Crystal, Space group, Functional, Remark, Result
AlZn on amorphous Al2O3, -, ML-DFT-r2SCAN, a learned potential made the glass; this method failed a lab check, "effective gate work function φm,eff 3.7 eV"
K2NiZr2F12·6H2O, P21/c, ML-r²SCAN+U, -, electron effective mass 39 m0